Approximate values from a learned model (not calculations):

[ML-HSE] Y3ScS6 (space group Ia-3), (111) surface, from the bulk band edges: ionization energy = 6.56 eV
[ML-r²SCAN] CrV4 (space group Im-3m): energy of formation = 0.03 eV/atom